ML estimates for known or invented materials (not simulated directly):

ML-HSE run on Cr2HgF7 (P-1) finished: estimated electronic band gap = 2.8 eV